Surrogate-model predictions for possibly hypothetical materials (not simulated directly).

BaLaMn2O6 (space group C2/m); ML-r2SCAN+U; plasma frequency: 3.1 eV
amorphous As26Ge10Te64; ML-r2SCAN+D3 (remark: a learned potential made the glass); predicted band gap (tail states excluded): 1.0 eV
amorphous Te0.85Ge0.15O2; ML-r2SCAN+rVV10 (remark: a learned potential made the glass); formation energy: -1.2 eV/atom
monoclinic Ga2O3(100)/hexagonal NbAu2(10-10) interface; ML-r2SCAN+rVV10 (remark: this method failed a lab check); work of interfacial separation: 2.5 J m-2
dibarium silicate (space group Pnma), point defect Cl_O; ML-HSE06 (remark: further charges may be stable); (0/−1) charge transition level above the VBM: 5.2 eV
Cu(111)/ML antimonene junction; ML-r2SCAN+rVV10; rigid work of separation: 1.2 J m-2
tetragonal ThOS(001) grown on MoSi2-type OsAl2(001); ML-r2SCAN+rVV10 with HSE06 band edges; valence band offset ΔEv (positive if lower in OsAl2): -1.6 eV
amorphous Al76Ni18P6 oxide; ML-r2SCAN+rVV10 (remark: a learned potential made the glass); Young's modulus: 144 GPa
AlCa2O6Sb (space group I4/m), point defect H_i; ML-HSE06 (remark: further charges may be stable); (+1/0) charge transition level above the VBM: 4.3 eV
P2H38Pb9C9O10 (space group P1); ML-r2SCAN; high-frequency dielectric constant ε∞: 3.8
AgInSe3Zn (space group Cm); ML-r2SCAN; static k value: 11
Bi3NbO28Y12 (space group Fmmm); ML-HSE06; predicted VBM–CBM gap: 2.9 eV
AuCaO2 (space group Cmce), (011)-oriented surface; ML-r2SCAN; ionization potential (IP): 5.0 eV
BaCaGe6Pt2 (space group Cm); ML-r2SCAN; ρ(300 K): 44 micro-ohm cm
amorphous Sr72In28 oxide; ML-r2SCAN with HSE06's shift (remark: a learned potential made the glass; this method failed a lab check); predicted Tauc gap: 3.1 eV
Ag6Pt5Ru (space group C2/m); ML-r2SCAN; heat of formation: 0.0 eV/atom
GeB2TeS3 (space group P-1); ML-r2SCAN+rVV10; heat of formation: -0.3 eV/atom
As4S13Ta2 (space group P-1), (011)-oriented surface, from the bulk band edges; ML-HSE06; ionization potential (IP): 6.2 eV
Pd(111)/ML PtTe2 junction; ML-r2SCAN+rVV10; rigid work of separation: 1.9 J m-2
Er2Ga2S9V2 (space group R-3c); ML-r2SCAN (remark: 4f levels left out); predicted VBM–CBM gap: 0.3 eV
YLu3Zr3Ti9N16 (space group P3m1); ML-r2SCAN; bulk modulus B0: 246 GPa
amorphous Sn0.65Zn0.15In0.13Si0.07O1.785; ML-r2SCAN+rVV10 (remark: a learned potential made the glass); Young's modulus: 118 GPa
Ca7HfN6 (space group Ibam), (010) surface; ML-r2SCAN; surface energy σ: 1.1 J m-2
KSbO3/Ba0.5Ca0.5TiO3 heterojunction on a (001) SrSnO3 substrate; an ML model of a dielectric-dependent hybrid + spin-orbit coupling (remark: this method failed a lab check); conduction band offset ΔEc (positive if lower in KSbO3): 2.4 eV
yttrium monoantimonide (space group R-3m); ML-r2SCAN+rVV10; bulk modulus B0: 62 GPa
BaCu2GeSe4 (space group P3_121), point defect Mg_Cu; ML-DD-RSH-CAM (remark: further charges may be stable); (+1/0) charge transition level above the VBM: 2.1 eV
Cu2Sc3Zn (space group P4/mmm); ML-r2SCAN; G-modulus: 47 GPa
C3Mo9Sr4 (space group P-1); ML-r2SCAN; orientation-averaged linear expansion coefficient α(300 K): 8 10⁻⁶/K
Al4LaNd3O12 (space group Cm); ML-HSE06 (remark: 4f levels left out); predicted VBM–CBM gap: 5.6 eV
AuSb2Tb (space group P4/nmm); ML-r2SCAN; G-modulus: 29 GPa
AsSe3Ta3 (space group P6_3/m); ML-r2SCAN; predicted VBM–CBM gap: 0.0 eV
Cd3Hf on amorphous Al2O3; ML-r2SCAN (remark: a learned potential made the glass; this method failed a lab check); effective work function: 3.7 eV